These calculated values have been blurred a little, so none is exact

Crystal & Symmetry & System & Functional & Remark & Result \\
\hline
monoclinic hafnium(IV) oxide & No. 14 & $\mathrm{La_{Hf}}$–$\mathrm{Si_{Hf}}$ complex & approximate DFT-HSE06 & the host may rearrange around La_Hf–Si_Hf(+2); the host may rearrange around La_Hf(+1) & binding energy (positive if they attract) (La_Hf(+1) + Si_Hf(+1) → La_Hf–Si_Hf(+2)) 1.01 eV \\
anatase TiO2 & I41/amd & F on O's site next to N on O's site & approximate DFT-HSE06 & F_O–N_O(+6) has rearranged away from the named sites; F_O–N_O(+6) may not be converged & binding energy (positive if they attract) (F_O(+1) + N_O(+5) → F_O–N_O(+6)) 0.02 eV \\
bixbyite diindium trioxide & No. 206 & $\mathrm{N_{O}}$–$\mathrm{Ti_{In}}$ complex & approximate DFT-HSE06 & - & binding energy (positive if they attract) (N_O(+1) + Ti_In(+1) → N_O–Ti_In(+2)) 0.86 eV \\
β-gallium sesquioxide & - & $\mathrm{Al_{Ga}}$–$\mathrm{V_{O}}$ complex & approximate DFT-HSE06 & Al_Ga–v_O(+2) has rearranged away from the named sites & binding energy (positive if they attract) (Fermi level at the host's own trapped hole's level) 0.01 eV \\
wurtzite GaN & P63mc & Be on Ga's site next to Li on Ga's site & approximate DFT-HSE06 & - & binding energy (positive if they attract) (Fermi level at the conduction band's bottom) -0.43 eV \\
4H-carborundum & - & $\mathrm{Mg_{Si}}$–$\mathrm{V_{Si}}$ complex & approximate DFT-HSE06 & Mg_Si–v_Si(0) can rearrange into a lower defect; Mg_Si–v_Si can rearrange into a lower defect; v_Si can rearrange into a lower defect & binding energy (positive if they attract) (between neutral defects) 1.26 eV \\
Si (elemental silicon) & - & $\mathrm{As_{Si}}$–$\mathrm{S_{Si}}$ complex & approximate DFT-HSE06 & - & binding energy (positive if they attract) (Fermi level at the valence band's top) -0.01 eV \\
α-aluminum(III) oxide & - & $\mathrm{C_{O}}$–$\mathrm{C_{O}}$ complex & approximate DFT-HSE06 & a level of C_O–C_O may be missing & binding energy (positive if they attract) (between neutral defects) 4.08 eV \\
InGaZnO$_4$ (indium gallium zinc oxide) & No. 10 & $\mathrm{V_{In}}$–$\mathrm{V_{O}}$ complex, ordered alloy & approximate DFT-HSE06 & the host may rearrange around v_In–v_O(+2); a lower state of v_In–v_O(+2) may be missing; the host may rearrange around v_In(0) & binding energy (positive if they attract) (v_In(0) + v_O(+2) → v_In–v_O(+2)) 1.31 eV \\
m-zirconium(IV) oxide & - & $\mathrm{Y_{Zr}}$–$\mathrm{H_{i}}$ complex & approximate DFT-HSE06 & - & binding energy (positive if they attract) (between neutral defects) 4.77 eV \\
BN (boron nitride) & No. 216 & $\mathrm{O_{N}}$–$\mathrm{S_{N}}$ complex & approximate DFT-HSE06 & - & binding energy (positive if they attract) (O_N(+1) + S_N(+1) → O_N–S_N(+2)) -0.53 eV \\
alpha-quartz silicon(IV) oxide & - & $\mathrm{B_{Si}}$–$\mathrm{Sn_{Si}}$ complex & approximate DFT-HSE06 & the host may rearrange around B_Si–Sn_Si(+1) & binding energy (positive if they attract) (B_Si(+1) + Sn_Si(0) → B_Si–Sn_Si(+1)) 0.42 eV \\
GaAs (gallium monoarsenide) & - & $\mathrm{O_{As}}$–$\mathrm{Si_{As}}$ complex & approximate DFT-HSE06 & the host may rearrange around O_As–Si_As(-2); the host may rearrange around O_As(-1) & binding energy (positive if they attract) (O_As(-1) + Si_As(-1) → O_As–Si_As(-2)) -0.04 eV \\
ZnO (zinc monoxide) & - & $\mathrm{S_{O}}$–$\mathrm{S_{O}}$ complex & approximate DFT-HSE06 & - & binding energy (positive if they attract) (S_O(0) + S_O(0) → S_O–S_O(0)) 0 eV \\
Ge (germanium) & - & $\mathrm{Sn_{Ge}}$–$\mathrm{H_{i}}$ complex & approximate DFT-HSE06 & - & binding energy (positive if they attract) (between neutral defects) -0.09 eV \\
HfZrO$_4$ (hafnium zirconate) & No. 7 & $\mathrm{Y_{Zr}}$–$\mathrm{Y_{Zr}}$ complex, ordered alloy & approximate DFT-HSE06 & - & binding energy (positive if they attract) (Y_Zr(0) + Y_Zr(0) → Y_Zr–Y_Zr(0)) 0.75 eV \\